ML estimates for possibly hypothetical materials (not simulated directly)

When As$_{8}$B$_{9}$KTe$_{2}$ (I-4m2, #119) is calculated with ML-r2SCAN+rVV10, the estimated least direct gap is 1.09 eV.

We ran ML-hybrid DFT (HSE06) on CdGa2SnP4 (I-42m) and found that its estimated least direct gap is 1.71 eV.

When the cobalt tin sulfide Co$_{2}$Sn$_{3}$S$_{3}$ (R-3, #148) is calculated with ML-DFT (r2SCAN), the estimated least direct gap is 0.75 eV.

We ran ML-hybrid DFT (HSE06) on boron oxide (Cc, #9) and found that its estimated least direct gap is 9.45 eV.

We ran ML-r2SCAN+rVV10 on the zinc tin sulfide Zn$_{2}$Sn$_{2}$S$_{6}$ (C2/m, #12) and found that its estimated least direct gap is 1.39 eV.

We ran ML-DFT (r2SCAN) on Ca2Al3As3Se2 (Imm2) and found that its estimated least direct gap is 1.58 eV.

We ran ML-hybrid DFT (HSE06) on Mg$_{2}$Ni$_{4}$O$_{24}$Os$_{3}$Re$_{6}$ (R3m, #160) and found that its estimated least direct gap is 1.68 eV.

When NiMg3(P2O7)2 (P21/c) is calculated with ML-hybrid DFT (HSE06), the estimated least direct gap is 5.88 eV.

We ran ML-GW (G0W0@r2SCAN) on BaAgScSeS2 (Cmcm) and found that its estimated least direct gap is 2.38 eV.

When the calcium silver fluoride CaAgF$_{4}$ (I4$_{1}$/a, #88) is calculated with ML-DFT (r2SCAN), the estimated least direct gap is 1.15 eV.

When AsB$_{4}$Ca$_{2}$H$_{16}$Li$_{3}$ (P2$_{1}$/m, #11) is calculated with ML-hybrid DFT (HSE06), the estimated least direct gap is 4.45 eV.

When strontium yttrium oxide (Pnma, #62) is calculated with ML-DFT (r2SCAN), the estimated least direct gap is 4.31 eV.

We ran ML-hybrid DFT (HSE06) on LaAlN2 (I-42d) and found that its estimated least direct gap is 3.39 eV.

When tungsten nitride trichloride (P-1, #2) is calculated with ML-r2SCAN+rVV10, the estimated least direct gap is 2.18 eV.

When the yttrium lutetium bismuth oxide Y$_{3}$Lu$_{3}$Bi$_{10}$O$_{24}$ (Fmm2, #42) is calculated with ML-r2SCAN+U, the estimated least direct gap is 1.92 eV.

We ran ML-r2SCAN+U on As$_{3}$In$_{4}$O$_{20}$Sr$_{4}$V (P2$_{1}$/c, #14) and found that its estimated least direct gap is 2.87 eV.

We ran ML-r2SCAN+rVV10 on the potassium lithium titanium arsenide K$_{2}$LiTiAs$_{2}$ (Ibam, #72) and found that its estimated least direct gap is 0.77 eV.

When Cd$_{3}$Mg$_{2}$SnTe$_{8}$Tl$_{2}$ (C222$_{1}$, #20) is calculated with ML-r2SCAN+rVV10, the estimated least direct gap is 1.12 eV.

When FMo$_{3}$O$_{11}$V (Pc, #7) is calculated with ML-hybrid DFT (HSE06), the estimated least direct gap is 3.10 eV.

When the yttrium tungsten nitride YWN$_{3}$ (R3c, #161) is calculated with ML-r2SCANh, the estimated least direct gap is 2.54 eV.

We ran ML-r2SCAN+rVV10 on C$_{9}$H$_{7}$BrO$_{2}$ (P1, #1) and found that its estimated least direct gap is 3.10 eV.

We ran ML-hybrid DFT (HSE06) on BeSeP (P3m1) and found that its estimated least direct gap is 2.52 eV.

We ran ML-hybrid DFT (HSE06) on As$_{2}$Bi$_{2}$In$_{2}$K$_{5}$Rb (C2, #5) and found that its estimated least direct gap is 0.93 eV.

We ran ML-DFT (r2SCAN) on Na2Li3Re4Tc2AgO24 (Fdd2) and found that its estimated least direct gap is 2.37 eV.

We ran ML-hybrid DFT (HSE06) on the magnesium indium phosphide Mg$_{3}$In$_{2}$P$_{4}$ (Pnnm, #58) and found that its estimated least direct gap is 1.68 eV.

We ran ML-hybrid DFT (HSE06) on SrSc2S4 (Pnma) and found that its estimated least direct gap is 2.40 eV.

When C$_{14}$H$_{24}$CuBr$_{2}$O$_{10}$Y$_{4}$ (P-1, #2) is calculated with ML-r2SCAN+rVV10, the estimated least direct gap is 1.77 eV.

When the barium manganese hydride BaMnH$_{9}$ (P6$_{3}$/mmc, #194) is calculated with ML-hybrid DFT (HSE06), the estimated least direct gap is 4.49 eV.

We ran ML-hybrid DFT (HSE06) on As$_{2}$CdCl$_{4}$Hg$_{4}$ (I-4, #82) and found that its estimated least direct gap is 2.43 eV.

We ran ML-r2SCAN+U on the sodium nickel oxide Na$_{8}$Ni$_{5}$O$_{10}$ (P1, #1) and found that its estimated least direct gap is 0.91 eV.

When Cs2NiSe16 (P4212) is calculated with ML-r2SCAN+rVV10, the estimated least direct gap is 1.08 eV.

We ran ML-DFT (r2SCAN) on As$_{5}$C$_{15}$Ga$_{3}$In$_{2}$Si$_{15}$ (C2/c, #15) and found that its estimated least direct gap is 1.16 eV.